Calculated results with some random noise added

[approximate HSE06] wurtzite AlN, single Sc atom replacing Al and a single Zr atom replacing Al side by side: transition level above valence band (0/-1) = 4.31 eV
[approximate HSE06] α-Al2O3 [R-3c], nearest-neighbor pair of the aluminum vacancy and carbon at an aluminum site (remark: C_Al–v_Al(-3) may not be converged; C_Al–v_Al(-4) may not be converged): transition level above valence band (-3/-4) = 6.56 eV
[approximate HSE06] bulk 2H-MoS2, vacancy on the Mo site: thermodynamic 0/-1 level above the valence band = -0.31 eV
[approximate HSE06] beta-Si3N4, N monovacancy with H at an interstitial site as its nearest neighbour: energy of the -2/-3 transition above the valence band top = 4.73 eV